Machine-learning estimates, not calculations

Q: What does ML-HSE06 give for an extra, interstitial Ni atom beside a Ti atom occupying a Hf site in polar orthorhombic HfO2 [Pca21]?
A: The complex binding energy, Ti_Hf(-2) + Ni_i(-1) → Ti_Hf–Ni_i(-3) is 0.3 eV.